Machine-learning estimates, not calculations

{"formula": "R-3m PtCoO2(0001) on R-3m BaNiF6(10-10)", "xc": "surrogate r2SCAN+rVV10", "remark": "this method failed a lab check: work of separation", "interface separation energy [J/m2]": 1.8}
{"formula": "Im-3m Fe (110)/Fm-3m HfB12 (100)", "xc": "surrogate r2SCAN+rVV10", "interface separation energy [J/m2]": 4.84}
{"formula": "Pm-3m TbHg (110)/I41md TaP (103)", "xc": "surrogate r2SCAN+rVV10", "interface separation energy [J/m2]": 2.4}
{"formula": "P-3m1 Ag2F (10-10)/Pnma Co2Si (101)", "xc": "surrogate r2SCAN+rVV10", "interface separation energy [J/m2]": 2.35}
{"formula": "P4/mmm K2PdCl4 (001)/C2/c BiVO4 (010)", "xc": "surrogate r2SCAN+rVV10", "interface separation energy [J/m2]": 0.25}
{"formula": "Pnma SrNbO3(101) on Fm-3m BaO(100)", "xc": "surrogate r2SCAN+rVV10", "remark": "this method failed a lab check: work of separation", "interface separation energy [J/m2]": 2.73}
{"formula": "P4/mmm FePd(001) on R-3m B13C2(0001)", "xc": "surrogate r2SCAN+rVV10", "interface separation energy [J/m2]": 4.49}
{"formula": "film of Ce (001) on Ni2Si (101)", "xc": "surrogate r2SCAN+rVV10", "remark": "this method has passed no lab check, and failed one on pairs that react", "work of interfacial separation per unit area [J/m2]": 3.54}
{"formula": "Fm-3m NiSi2(110) on R-3m PtTe(0001)", "xc": "surrogate r2SCAN+rVV10", "interface separation energy [J/m2]": 0.71}
{"formula": "P6/mmm VB2(10-12) on R-3m LiRhO2(10-14)", "xc": "surrogate r2SCAN+rVV10", "remark": "this method failed a lab check: work of separation", "interface separation energy [J/m2]": 4.14}
{"formula": "Fm-3m InTe (100)/P42/mnm TiO2 (110)", "xc": "surrogate r2SCAN+rVV10", "remark": "this method failed a lab check: work of separation", "interface separation energy [J/m2]": 0.5}
{"formula": "P213 RhSi (111)/R-3 CrGeTe3 (0001)", "xc": "surrogate r2SCAN+rVV10", "remark": "this method failed a lab check: work of separation", "interface separation energy [J/m2]": 1.55}
{"formula": "Cmcm Pd3S (001)/Cmcm ZrSi2 (021)", "xc": "surrogate r2SCAN+rVV10", "interface separation energy [J/m2]": 2.96}
{"formula": "Pm-3m Ti3InN(111) on Fm-3m Al(110)", "xc": "surrogate r2SCAN+rVV10", "interface separation energy [J/m2]": 2.93}
{"formula": "Pm-3m SrHg(100) on Pm-3m KMgF3(100)", "xc": "surrogate r2SCAN+rVV10", "remark": "this method failed a lab check: work of separation", "interface separation energy [J/m2]": 1.04}
{"formula": "P42/mnm TaO2(110) on Pm-3m TmAu(100)", "xc": "surrogate r2SCAN+rVV10", "interface separation energy [J/m2]": 2.86}
{"formula": "Pm-3n Nb3Pt(110) on I4/m Ti5Te4(100)", "xc": "surrogate r2SCAN+rVV10", "interface separation energy [J/m2]": 2.1}
{"formula": "P21/c Ca3WO6 (001)/Ibam SiSe2 (110)", "xc": "surrogate r2SCAN+rVV10", "interface separation energy [J/m2]": 0.37}
{"formula": "Pm-3m SrMg (111)/Pnma TiB (101)", "xc": "surrogate r2SCAN+rVV10", "interface separation energy [J/m2]": 2.34}
{"formula": "film of Ni (001) on MgO (110)", "xc": "surrogate r2SCAN+rVV10", "remark": "this method failed a lab check: a work of adhesion's change between two substrates", "work of interfacial separation per unit area [J/m2]": 2.36}
{"formula": "I4/mmm Ba3In2O6 (001)/I-4 ZnIn2Te4 (100)", "xc": "surrogate r2SCAN+rVV10", "interface separation energy [J/m2]": 0.37}
{"formula": "Fd-3m LaRh2 (100)/Pm-3m Cu3Au (100)", "xc": "surrogate r2SCAN+rVV10", "interface separation energy [J/m2]": 3.5}
{"formula": "Pnnm CrB4 (101)/P63mc ZnO (11-20)", "xc": "surrogate r2SCAN+rVV10", "remark": "this method failed a lab check: work of separation", "interface separation energy [J/m2]": 2.42}
{"formula": "Pnnm OsP2 (101)/Pca21 PtGeSe (010)", "xc": "surrogate r2SCAN+rVV10", "interface separation energy [J/m2]": 2.22}
{"formula": "Pm-3m NiAl(110) on P-4m2 AlInP2(112) [zincblende (110)]", "xc": "surrogate r2SCAN+rVV10", "remark": "this method failed a lab check: work of separation", "interface separation energy [J/m2]": 1.57}
{"formula": "I41/amd Sn (101)/Pbam Pb3O4 (110)", "xc": "surrogate r2SCAN+rVV10", "remark": "this method failed a lab check: work of separation", "interface separation energy [J/m2]": 0.73}
{"formula": "I4/mcm Hf2Ge (101)/I-42d AgAlS2 (110)", "xc": "surrogate r2SCAN+rVV10", "remark": "this method failed a lab check: work of separation", "interface separation energy [J/m2]": 1.85}
{"formula": "La(111) on NaF(001) (rock salt structure)", "xc": "surrogate r2SCAN+rVV10", "remark": "this method failed a lab check: a work of adhesion's change between two substrates", "work of interfacial separation per unit area [J/m2]": 0.5}
{"formula": "R3m BaTiO3 (11-20)/Ia-3 La2O3 (110)", "xc": "surrogate r2SCAN+rVV10", "interface separation energy [J/m2]": 1.33}
{"formula": "C2/m Ga2O3 (100)/Pm-3m Mg3NF3 (100)", "xc": "surrogate r2SCAN+rVV10", "interface separation energy [J/m2]": 1.9}
{"formula": "film of Ta (110) on PtCoO2 (01−12)", "xc": "surrogate r2SCAN+rVV10", "remark": "this method has passed no lab check, and failed one on pairs that react", "work of interfacial separation per unit area [J/m2]": 4.24}
{"formula": "P-3m1 BaMg2P2(10-11) on Pnma BaH2(001)", "xc": "surrogate r2SCAN+rVV10", "interface separation energy [J/m2]": 0.67}